Machine-learning estimates for known or invented materials (not simulated directly).

With ML-r2SCAN, we obtain for NiMnRuPt (Pmmm) an elastic stiffness C12 of 175 GPa.
Calculations on Mn2MoNPu (No. 123) with ML-r2SCAN yield an elastic stiffness C12 of 76 GPa.
Calculations on SrLa3MgGaO8 (Amm2) with ML-r2SCAN yield an elastic stiffness C12 of 88 GPa.
With ML-r2SCAN, we obtain for Ce<sub>2</sub>Rh<sub>7</sub> (Cmce) an elastic stiffness C12 of 144 GPa.
Calculations on TiTcZnGa (P2/m) with ML-r2SCAN yield an elastic stiffness C12 of 136 GPa.
With ML-r2SCAN, we obtain for SrAg<sub>4</sub>In<sub>6</sub> (I-42m) an elastic stiffness C12 of 42 GPa.
With ML-r2SCAN, we obtain for Pt<sub>4</sub>Ge<sub>8</sub>B (P4/mmm) an elastic stiffness C12 of 102 GPa.
With ML-r2SCAN, we obtain for MnAl3CuSi3 (P21) an elastic stiffness C12 of 64 GPa.
With ML-r2SCAN, we obtain for Sr<sub>5</sub>P<sub>8</sub> (C2/m) an elastic stiffness C12 of 27 GPa.
With ML-r2SCAN+rVV10, we obtain for Cs<sub>2</sub>Pt<sub>3</sub>SbS<sub>6</sub> (P2<sub>1</sub>/m) an elastic stiffness C12 of 23 GPa.
Calculations on ScYTeO6 (P-31c) with ML-r2SCAN yield an elastic stiffness C12 of 133 GPa.
Calculations on Y<sub>7</sub>TiAl<sub>36</sub>Ir<sub>14</sub> (P-1) with ML-r2SCAN yield an elastic stiffness C12 of 87 GPa.